Estimated by a model fitted to DFT

1. trigonal PtTe₂ (0001) deposited on cubic Co₂MnGe (111): ML-estimated r2SCAN+rVV10 work of separation 2.32 J/m^2
2. tetragonal Pt₂Si (100) deposited on cubic Ag (110): ML-estimated r2SCAN+rVV10 work of separation 2.54 J/m^2
3. tetragonal MnPt (110) deposited on monoclinic LaNbO₄ (010): ML-estimated r2SCAN+rVV10 (remark: this method failed a lab check: work of separation) work of separation 1.27 J/m^2
4. Sb(0001) on WSi2(110) (molybdenum disilicide structure): ML-estimated r2SCAN+rVV10 (remark: this method has passed no lab check, and failed one on pairs that react) work of separation 1.46 J/m^2
5. tetragonal ZnGeAs₂ (110) deposited on cubic ScAuSn (110): ML-estimated r2SCAN+rVV10 work of separation 1.6 J/m^2
6. cubic Rb₂TeCl₆ (110) deposited on cubic ThO₂ (111): ML-estimated r2SCAN+rVV10 work of separation 0.3 J/m^2
7. Al(111) on CoSi(110) (FeSi structure): ML-estimated r2SCAN+rVV10 (remark: this method has passed no lab check, and failed one on pairs that react) work of separation 2.3 J/m^2
8. monoclinic HfSe₃ (001) deposited on orthorhombic BiVO₄ (010): ML-estimated r2SCAN+rVV10 work of separation 0.28 J/m^2
9. Sr(111) on TiSi(001) (FeB structure): ML-estimated r2SCAN+rVV10 (remark: this method has passed no lab check, and failed one on pairs that react) work of separation 1.52 J/m^2
10. Pnma ZrPtGe(001) on R-3m Ba2PCl(0001): ML-estimated r2SCAN+rVV10 (remark: this method failed a lab check: work of separation) work of separation 0.82 J/m^2
11. Ru (0001)/CaCO₃ (101̄4): ML-estimated r2SCAN+rVV10 (remark: this method failed a lab check: a work of adhesion's change between two substrates) work of separation 0.85 J/m^2
12. Al (111)/CoSi (001): ML-estimated r2SCAN+rVV10 (remark: this method has passed no lab check, and failed one on pairs that react) work of separation 2.74 J/m^2